ML estimates for known or invented materials.

When 2L-LuBr(OH)<sub>2</sub> (SG 62) is calculated with ML-r²SCAN+rVV10 (remark: this method failed a lab check), the work of separation is 0.747 J/m².